Th5S2 (C2/c, No. 15) by ML-r²SCAN => shear modulus μ 30 GPa
amorphous SiO2/HfO2 with a mixed-oxide dipole layer (75% Mg, 25% Pb) by ML-r²SCAN (remark: a learned potential made the glass; this method failed a lab check; the HfO2 is largely crystalline) => Vth change -0.55 V
TaRh3 on InAlP2(110) by ML-r²SCAN => interface energy E_int 0.3 J/m2
Sr2SnO4 (I4/mmm) by ML-r²SCAN => κ_L (avg., isotopically pure, 300 K, r2SCAN-BTE) 4 W/m-K
Ir(111) on a corundum-structured Ga2O3(11−20) substrate by ML-r2SCAN+rVV10 (remark: this method failed a lab check) => ideal work of separation (W_sep) 1.7 J/m2
KClF (I4/mmm, No. 139) by ML-r2SCAN+rVV10 => incompressibility 29 GPa
amorphous Te0.82Ga0.1Si0.08 by an ML model of a learned potential => mass density ρ_m 5.3 g cm⁻³
stack of two TlSiTe3 monolayers by ML-r2SCAN+rVV10 (remark: this method failed a lab check) => interfacial work of separation 0.31 J/m2
CaPbO3 (C2/c) by ML-HSE06 => high-frequency dielectric constant 4.3
Au3Se2(01-15) slab (R-3m, No. 166) by ML-rev-vdW-DF2 => work function Φ 5.3 eV
Ag3Mg2P5O16 (P2/c, No. 13) by ML-r²SCAN => m_h 12 m₀
amorphous silicon scandium boron oxynitride (Si0.85Sc0.11B0.04O0.845N0.72) by ML-r2SCAN+rVV10 (remark: a learned potential made the glass) => material density 2.8 g cm⁻³
C2H10Mo2F10P2 (C2/c, No. 15), neutral vacant F site, at the F-rich extreme by ML-r2SCAN+rVV10 => formation enthalpy 4.9 eV
ordered Rb0.5K0.5NaS (P4mm, No. 99) by ML-r2SCAN+rVV10 => m_h 2.2 m₀
amorphous Ta57Nb43 oxide by ML-r2SCAN with HSE06's shift (remark: a learned potential made the glass; this method failed a lab check) => estimated Tauc gap 4.3 eV
stack of two CaSe monolayers by ML-r2SCAN+rVV10 (remark: this method failed a lab check) => interfacial work of separation 0.30 J/m2
CaBiTaO5(010) slab (P21/c, No. 14) by an ML model of the study of adsorption in HSE06 (starting from r2SCAN's structures) => energy of adsorption of OH from the Heyd–Scuseria–Ernzerhof (HSE06) functional 1.9 eV
YTiGe3 (P63/mmc), (10-10) surface by ML-r²SCAN => work function Φ 4.2 eV
In0.75Ga0.25As/Al0.75Ga0.25As0.9375Sb0.0625 on In0.25Al0.75As(001) by ML-HSE06 + spin-orbit coupling (remark: this method failed a lab check) => E_c(second layer) - E_c(first layer) 0.9 eV
amorphous SiO2/HfO2 with a mixed-oxide dipole layer (75% Sr, 25% Ce) by ML-r²SCAN (remark: a learned potential made the glass; this method failed a lab check; the HfO2 is largely crystalline) => Vth change -0.91 V
amorphous W oxynitride with 30% N by ML-r2SCAN+rVV10 (remark: a learned potential made the glass) => Young's modulus 74 GPa
SrAlCl5 (P212121, No. 19), for T = 300 K by ML-r²SCAN => lattice thermal conductivity κ_pure of isotopically pure material 0.5 W/m-K
LaPdCd2 (Cmcm), (010) surface by ML-r²SCAN => specific surface energy 0.9 J/m2
Pd5Te3 (C2221, No. 20), Te_Pd + Pd_Te antisite pair, charge: 0 by ML-r²SCAN => site-exchange energy for two neighboring atoms 2.1 eV